Mn2Co2SiO7 (P21/c), neutral O vacancy, O-rich; ML-r2SCANh; defect formation energy 4.1 eV
Sn3Ni3Ge2 (Pmmm), neutral V_Ge, Ge-rich; ML-DFT (r2SCAN); defect formation energy 0.4 eV
KLi3ThO4 (Pnma), neutral V_K, K-rich; ML-DFT (r2SCAN); defect formation energy 3.5 eV
Y4NiCo3Sn4 (P-43m), neutral Sn vacancy, Sn-rich; ML-DFT (r2SCAN); defect formation energy 3.3 eV